calcium actinium oxide (CaAc4O7) in P-1 was studied in ML-r²SCAN, where its hole mass equals 3.08 mₑ.
Within ML-r²SCAN, Mo6H4Se15O5 in P-1 is found to have a hole mass of 3.13 mₑ.
Within ML-r²SCAN, CsK3Cd2Sn2 intermetallic in Pm is found to have a hole mass of 1.26 mₑ.
Within ML-r²SCAN, Tl8Cs7AsC14O44 in Cmcm is found to have a hole mass of 6.0 mₑ.
Within ML-r2SCAN+rVV10, Na2CdNpBr8 in P2/m is found to have a hole mass of 5.0 mₑ.
Within ML-r²SCAN, sodium copper protactinium sulfide (NaCuPaS3) in P1 is found to have a hole mass of 20.7 mₑ.
YTeF in P4/nmm was studied in ML-r²SCAN, where its hole mass equals 0.44 mₑ.
Within ML-r²SCAN, cesium rubidium mercury germanide (CsRb3Hg2Ge2) in Pm is found to have a hole mass of 1.53 mₑ.
ordered NaBr0.8Cl0.2 in Immm was studied in ML-r2SCAN+rVV10, averaged at 300 K, where its avg. m_h* equals 1.96 mₑ.
Al2CrSeO8 in P2_1 was studied in ML-r2SCAN+U, where its hole mass equals 4.1 mₑ.
Within ML-r2SCAN+rVV10, rubidium silver indium chloride (Rb2AgInCl6) in Fm-3m is found to have a hole mass of 0.79 mₑ.
Li2VO8P2 in P2_1 was studied in ML-r2SCAN+U, where its hole mass equals 12.5 mₑ.